{"formula": "YCo2 on AlGaN2(0001)", "xc": "ML-r2SCAN with HSE06 band edges", "remark": "this method failed a lab check", "n-type Schottky barrier height [eV]": 1.0}
{"formula": "CaFV2", "sg": "Cmcm", "xc": "ML-PBEsol+SOC", "electron-phonon resistivity at 300 K [uOhm cm]": 54}
{"formula": "lead", "sg": "I4_1/amd", "case": "isolated Ag impurity", "xc": "ML-r2SCAN", "heat of solution ΔH_sol from the pure element [eV]": 0.5}
{"formula": "SrCa2N2", "sg": "P-3m1", "case": "(0001) surface, from the bulk band edges", "xc": "ML-HSE06", "VBM depth below vacuum [eV]": 2.4}
{"formula": "ZrSiO4(100)/CuAu(101) interface", "xc": "ML-r2SCAN+rVV10", "remark": "this method failed a lab check", "interfacial work of separation [J/m²]": 0.7}
{"formula": "MoO6ScZr", "sg": "P4_2nm", "case": "at 300 K", "xc": "ML-r2SCAN+U", "lattice thermal conductivity without isotope scattering [W/(m K)]": 6}
{"formula": "Au3RhSn(101) surface", "sg": "Pnma", "xc": "ML-r2SCAN", "work function φ [eV]": 4.8}
{"formula": "NbIr/ZnO(10-10) stack", "xc": "ML-r2SCAN with HSE06 band edges", "remark": "this method failed a lab check", "n-type Schottky barrier height [eV]": -0.2}
{"formula": "Dy6O12Te(21-34) surface", "sg": "R-3", "case": "from the bulk band edges", "xc": "ML-HSE06", "remark": "4f levels left out", "VBM depth below vacuum [eV]": 6.5}
{"formula": "BaMgGe", "sg": "P63/mmc", "case": "(21-30) surface", "xc": "ML-r2SCAN", "surface energy γ [J/m²]": 0.7}
{"formula": "Ga2FeGe10Rh2", "sg": "Cmmm", "xc": "ML-PBEsol", "electron-phonon resistivity at 300 K [uOhm cm]": 71}
{"formula": "Cu32Np7O8Pu(110) surface", "sg": "F-43m", "xc": "ML-r2SCAN", "work function φ [eV]": 3.7}